Surrogate-model predictions

{"compound": "SiC₂N₄(100) [Pn-3m] with a MgCu₂(110) [Fd-3m] overlayer", "method": "ML-estimated r2SCAN+rVV10", "remark": "this method failed a lab check: work of separation", "work of separation [J/m²]": 0.97}
{"compound": "NaRhO₂(0001) [R-3m] with a zinc(0001) [P6₃/mmc] overlayer", "method": "ML-estimated r2SCAN+rVV10", "remark": "this method failed a lab check: work of separation", "work of separation [J/m²]": 0.74}